Estimates, from a fitted model

The ML-estimated band gap E_g of Cr0.8S0.2Bi2I2O11 is of order 2.93 electronvolts.

The ML-estimated band gap E_g of Ba0.04SSn0.96 is of order 1.53 electronvolts.

The ML-estimated band gap E_g of Ta2Si3Ag20Se9S12 is of order 2.29 electronvolts.

The ML-estimated band gap E_g of In0.69Ga0.31CuSe2 (I-42d) is of order 1.34 electronvolts.

The ML-estimated band gap E_g of V1.95P0.05O5 is of order 2.32 electronvolts.

The ML-estimated band gap E_g of Ba6Ga2SiSe11 is of order 2.01 electronvolts.

The ML-estimated band gap E_g of BaSb4Se7 is of order 0.86 electronvolts.

The ML-estimated band gap E_g of EuBa2Te5Ga is of order 1.11 electronvolts.

The ML-estimated band gap E_g of Ca3FeS4Cl is of order 1.38 electronvolts.

The ML-estimated band gap E_g of Mn0.8Zn3.2P is of order 0.84 electronvolts.

The ML-estimated band gap E_g of RbTaSe2O7 is of order 4.71 electronvolts.

The ML-estimated band gap E_g of PrY3S6 is of order 2.56 electronvolts.